Estimates, from a fitted model

For each compound: ML-estimated linear thermal expansion coefficient [ppm/°C]; ML-estimated Debye temperature [kelvin]; ML-estimated incompressibility [GPa]
W2Rb4K3Br15 is 32.5 121 11.8
ScB3O6 is 5.9 800 149
MnGeS2 is 13.6 296 45.0
BiV2Na3O8 is 17.1 339 55
Li0.92Tl0.08GaS2 is 9.0 334 48.9
GaGe2S is 9.4 261 38.4
NbTe0.6Se1.4 is 11.0 197 46.5
Hf0.85Ru0.15 (P63/mmc) is 6.9 237 122
AlO9S3Tb6Y is 8.8 402 130
Sr2C2 is 16.4 240 34.0
Co0.86Zn0.14O is 13.0 490 175
K0.9Na0.1F is 34.0 334 32.7
AlKSrF6 is 19.3 371 49.5
MoCl2O2 is 25.0 216 18.8
Y3NaTe2N2O4 is 15.1 316 80
Nb5SiB2 is 7.5 559 227
Hf3Bi4P3IrO21 is 7.2 322 84
HfTe2O8 is 5.1 458 136
Cd0.92Pt0.08 is 25.6 178 64
Al2.01PtO4.43F1.25H0.75 is 8.8 543 152
CsBaBr3 is 38.5 142 17.6
Sr3Sn2 is 18.6 204 32.6
Na3Al2(BSe3)3 is 19.7 186 19.8
SnTiTaC is 8.6 356 176